Machine-learning estimates, not calculations

Im-3m Mo(100) on Fm-3m PbSe(100) by estimated r2SCAN+rVV10 (remark: this method failed a lab check: work of separation) → work of separation 2.6 J/m²
antifluorite Li2O (111) on top of orthorhombic SrH2 (011) by estimated r2SCAN+rVV10 → work of separation 0.4 J/m²
CaCu5-type ThIr5 (11-21) on top of D03 LaMg3 (111) by estimated r2SCAN+rVV10 → work of separation 3.9 J/m²
orthorhombic CaTiO3 (010) on top of tetragonal Ga2AsP (112) [zincblende (110)] by estimated r2SCAN+rVV10 → work of separation 0.5 J/m²